Surrogate-model predictions

ML-r2SCAN+rVV10 predicts that the CuAl₂(211) (I4/mcm)/PtGe₂(110) (Pnnm) interface has an ideal work of separation of 1.75 J m-2.
ML-r2SCAN+rVV10 gives the BaMoO₄(001) (I4₁/a)/Cu₃VS₄(100) (P4̄3m) interface an ideal work of separation of 0.63 J m-2.
ML-r2SCAN+rVV10 gives the CuS₂(100) (Pa3̄)/SiGe(110) (F4̄3m) interface (remark: this method failed a lab check: work of separation) an ideal work of separation of 1.28 J m-2.
ML-r2SCAN+rVV10 gives Ir(111) bonded to MoN-terminated MoN(112̄0) (δ-MoN structure) (remark: this method has passed no lab check, and failed one on pairs that react) an ideal work of separation of 4.18 J m-2.
ML-r2SCAN+rVV10 predicts that the Zr₃Te(100) (I4̄)/BaO(100) (Fm3̄m) interface (remark: this method failed a lab check: work of separation) has an ideal work of separation of 1.54 J m-2.
ML-r2SCAN+rVV10 predicts that the Ac(100) (Fm3̄m)/AgI(100) (F4̄3m) interface (remark: this method failed a lab check: work of separation) has an ideal work of separation of 1.57 J m-2.
ML-r2SCAN+rVV10 predicts that the ZrRh₃(100) (Pm3̄m)/PdS₂(001) (Pbca) interface (remark: this method failed a lab check: work of separation) has an ideal work of separation of 2.45 J m-2.
ML-r2SCAN+rVV10 predicts that the Hf₃Al₃C₅(0001) (P6₃/mmc)/In(110) (I4/mmm) interface has an ideal work of separation of 1.94 J m-2.
ML-r2SCAN+rVV10 predicts that Fm-3m Pt(111) on F-43m GaSb(110) (remark: this method failed a lab check: work of separation) has an ideal work of separation of 2.65 J m-2.
ML-r2SCAN+rVV10 gives the Zr₃Te(100) (I4̄)/ZrRh₃(110) (Pm3̄m) interface an ideal work of separation of 4.54 J m-2.
ML-r2SCAN+rVV10 predicts that Pm-3m TmAu(100) on I4/mmm Ca4Bi2O(001) (remark: this method failed a lab check: work of separation) has an ideal work of separation of 1.26 J m-2.
ML-r2SCAN+rVV10 gives the LaCuO₃(101̄4) (R3̄c)/LuRh₂(110) (Fd3̄m) interface an ideal work of separation of 4.81 J m-2.
ML-r2SCAN+rVV10 gives the In₆S₇(001) (P2₁/m)/AcCl₃(101̄0) (P6₃/m) interface an ideal work of separation of 0.31 J m-2.
ML-r2SCAN+rVV10 predicts that P63/mmc AuSn(10-11) on Pmmn TaNi3(010) has an ideal work of separation of 3.57 J m-2.
ML-r2SCAN+rVV10 gives Fm-3m Rh2P(110) on I4/mcm Ta2B(001) an ideal work of separation of 4.49 J m-2.
ML-r2SCAN+rVV10 gives the PrCd(100) (Pm3̄m)/MoGe₂(100) (Pnma) interface an ideal work of separation of 3.02 J m-2.